None of the values below was calculated or measured; each is a machine-learned estimate of what the named method would yield. Some random noise has been added.

The ML-HSE06 hybrid DFT data give the complex binding energy for neutral pair from neutral constituents (> 0 is attractive) for a vacancy of O next to Si on In's site in InGaZnO4 (P2/m, an ordered alloy) as about -0.7 eV.
Note that the ML-HSE06 hybrid DFT incremental interstitial binding energy for an extra Mo atom between lattice sites attached to a vacancy with four Ge on neighbouring lattice sites in silicon (remark: all defects neutral) is about 2.55 eV.
In the ML-r2SCAN meta-GGA description of the Li_i defect at an interface site in the TaB2/Si (111) stack (remark: an idealized interface), the energy of segregation (dopant at the optimal interface site minus dopant in the semiconductor) is -0.3 eV.
The value we adopt for the ML-HSE06 hybrid DFT binding energy (positive if they attract) (between neutral defects) of vanadium on In's site next to interstitial Pt in zinc-blende InP (F-43m) is about 1.00 eV.
The ML-HSE06 hybrid DFT prediction for the pair binding energy (energy released on pairing) for neutral pair from neutral constituents of C on Si's site next to Mg on Si's site in zinc-blende SiGe (F-43m, an ordered alloy) is 0.3 eV.
The predicted film-substrate work of separation (including relaxation, with the impurity remaining on the surface where it is more stable) for Pt (111) deposited over 1.2e15 C atoms per square centimetre on delafossite-type PtCoO2 (01-12) (remark: this method has passed no lab check, and failed one on pairs that react), using ML-r²SCAN+rVV10, is about 2.0 J/m².
The ML-r²SCAN+rVV10 functional places the relaxed separation work for an interface holding 6.7 atoms/nm² of C between Rh (111) and SiO2 (111) (α-cristobalite type) (remark: this method failed a lab check: a work of adhesion's change between two substrates) at 0.7 J/m².
ML-HSE06 hybrid DFT predicts the binding energy (positive = bound) for neutral pair from neutral constituents for the Ta<sub>i</sub>–Nb<sub>i</sub> pair in diamond cubic silicon (Fd-3m, no. 227) to be 0.9 eV.
The short answer is that the ML-HSE06 hybrid DFT binding energy (positive if they attract) (between neutral defects) for Ru on Al's site next to interstitial Ru in rhombohedral LaAlO3 (R-3c) is 1.09 eV.
The ML-HSE06 hybrid DFT data give the overall binding energy for a vacancy decorated with one Sn and two Sb on adjacent substitutional sites in diamond-cubic germanium (Fd3̄m) (remark: all defects neutral) as 3.4 eV.
The ML-HSE06 hybrid DFT functional places the binding energy (positive if they attract) (between neutral defects) for the complex formed by selenium at the oxygen position and barium at the hafnium position in monoclinic hafnium dioxide (P2_1/c) at 1.73 eV.
